Surrogate-model predictions

* sinoite (Si2N2O), yttrium dopant on a silicon site paired with a lanthanum dopant on a silicon site: ML-DFT-HSE06 (remark: shallow levels aren't counted) transition level ε(-1/-2) measured from the VBM 2.58 eV
* alpha-quartz GeO2, cobalt in an interstitial position paired with a silicon dopant on an oxygen site: estimated DFT-HSE06 (remark: shallow levels aren't counted) transition level ε(+2/+1) measured from the VBM 2.07 eV
* ZrHfO4 [Pc], fluorine dopant on an oxygen site paired with an arsenic dopant on a hafnium site, ordered alloy structure: estimated DFT-HSE06 (remark: shallow levels aren't counted) transition level ε(+2/0) measured from the VBM 3.23 eV
* α-quartz SiO2 [P3221], B on Si's site next to Sr on Si's site: surrogate DFT-HSE06 (remark: shallow levels aren't counted) transition level ε(-1/-2) measured from the VBM 3.55 eV
* Cu2O [Pn-3m], germanium dopant on a copper site paired with a carbon dopant on an oxygen site: ML-DFT-HSE06 (remark: shallow levels aren't counted) transition level ε(0/-1) measured from the VBM 1.4 eV
* ferroelectric orthorhombic HfO2, titanium dopant on a hafnium site paired with an indium dopant on a hafnium site: ML-predicted DFT-HSE06 (remark: shallow levels aren't counted) transition level ε(0/-1) measured from the VBM 0.73 eV
* sapphire (Al2O3), manganese in an interstitial position paired with a carbon dopant on an aluminum site: ML-predicted DFT-HSE06 (remark: shallow levels aren't counted) transition level ε(-2/-3) measured from the VBM 6.91 eV
* Si, chromium in an interstitial position paired with a substitutional silver impurity: surrogate DFT-HSE06 (remark: shallow levels aren't counted) transition level ε(+1/0) measured from the VBM 0.41 eV
* hafnon (HfSiO4), zinc dopant on a silicon site paired with a zinc dopant on a silicon site: surrogate DFT-HSE06 (remark: shallow levels aren't counted) transition level ε(+1/0) measured from the VBM 0.45 eV
* cubic BAs [F-43m], nitrogen in an interstitial position paired with carbon in an interstitial position: ML-predicted DFT-HSE06 (remark: shallow levels aren't counted) transition level ε(+1/-1) measured from the VBM 1 eV
* beta-Si3N4 [P63/m], C on Si's site next to Nb on Si's site: ML-predicted DFT-HSE06 (remark: shallow levels aren't counted) transition level ε(-4/-5) measured from the VBM 5.76 eV
* GaAs, gallium-site vacancy paired with an yttrium dopant on a gallium site: surrogate DFT-HSE06 (remark: shallow levels aren't counted) transition level ε(-2/-3) measured from the VBM 0.72 eV